crystal, space group, functional, predicted band gap E_g [eV]
ZnIn2GeP4, #99, ML-QSGW, 1.13
CdGa3Ni2SnSe10, #4, ML-HSE06, 0.89
Hf2Zr4SiBr12, #2, ML-HSE06, 0.82
HfFe4As4, #148, ML-HSE06 with spin-orbit coupling, 0.05